Rough figures, taken from calculations and perturbed at random

The Be–In complex (BeGa–InGa) in wurtzite gallium(III) nitride in P6₃mc, #186 was studied in approximate HSE06, where its binding energy ((Be(Ga)–In(Ga))⁰ formed from Be(Ga)⁰ + In(Ga)⁰, isolated defects minus complex) equals 0.48 eV.
The Be–P complex (BeC–PC) in cubic diamond (carbon) was studied in approximate HSE06, where its binding energy ((Be(C)–P(C))⁺¹ formed from Be(C)⁰ + P(C)⁺¹, isolated defects minus complex) equals 1.26 eV.
The Ge–Se complex (GeSi–SeSi) in diamond cubic silicon in Fd-3m, #227 was studied in approximate HSE06, where its binding energy (neutral defects, isolated defects minus complex) equals 0.17 eV.
Within approximate HSE06, the Re–H complex (Re(W)–Hᵢ) in 2H-tungsten diselenide in P6₃/mmc, #194 (remark: the donor level of Re_W is probably too deep) is found to have a binding energy ((Re(W)–Hᵢ)⁺² formed from Re(W)⁺¹ + Hᵢ⁺¹, isolated defects minus complex) of -0.14 eV.
Within approximate HSE06, the Li–vacancy complex (LiMg–VMg) in rock-salt magnesia is found to have a binding energy ((Li(Mg)–V(Mg))⁰ formed from Li(Mg)⁰ + V(Mg)⁰, isolated defects minus complex) of 1.3 eV.
Within approximate HSE06, the Hf–P complex (HfSi–PSi) in alpha-quartz silicon dioxide (remark: Hf_Si–P_Si(-1) has rearranged away from the named sites; the host may rearrange around Hf_Si–P_Si(-1)) is found to have a binding energy ((Hf(Si)–P(Si))⁻¹ formed from Hf(Si)⁰ + P(Si)⁻¹, isolated defects minus complex) of 2.05 eV.
Within approximate HSE06, the Mg–vacancy complex (MgB–VN) in zinc-blende boron nitride (remark: v_N can rearrange into a lower defect) is found to have a binding energy (Fermi level at the conduction band minimum, isolated defects minus complex) of 2.73 eV.
Within approximate HSE06, F on O's site next to Ga on Zr's site in monoclinic ZrO2 in P21/c is found to have a binding energy ((F(O)–Ga(Zr))⁻² formed from F(O)⁰ + Ga(Zr)⁻¹ + e⁻, isolated defects minus complex) of 0.87 eV.
Within approximate HSE06, the S–F complex (S(Ge)–Fᵢ) in diamond-cubic germanium in Fd-3m, #227 is found to have a binding energy ((S(Ge)–Fᵢ)⁻¹ formed from S(Ge)⁰ + Fᵢ⁻¹, isolated defects minus complex) of 0.42 eV.
Within approximate HSE06, the Cl–P complex (ClTe–PTe) in zinc-blende cadmium telluride is found to have a binding energy ((Cl(Te)–P(Te))⁰ formed from Cl(Te)⁺¹ + P(Te)⁻¹, isolated defects minus complex) of 0.38 eV.
The Ga–Ga complex (GaAl–GaAl) in α-aluminum oxide in R-3c, #167 was studied in approximate HSE06, where its binding energy (neutral defects, isolated defects minus complex) equals 0 eV.
The Mg–N complex (MgAl–NO) in rhombohedral LAO was studied in approximate HSE06, where its binding energy (Fermi level at the conduction band minimum, isolated defects minus complex) equals -0.13 eV.